A fitted model's guesses for known or invented materials.

formula  space group  functional  Debye temperature θ_D from the average phonon frequency [K]
Ba6Ra4Zr15Se16S24  Amm2, No. 38  ML-r2SCAN+rVV10  325